Surrogate-model predictions

Compound & Case & Theory & Remark & (+3/+2) level relative to the valence band maximum [eV] \\
\hline
baddeleyite-type HfO$_{2}$ & tantalum–nickel defect pair ($\mathrm{Ta_{Hf}}$–$\mathrm{Ni_{i}}$) & ML-predicted HSE06 & shallow levels aren't counted & 2.02 \\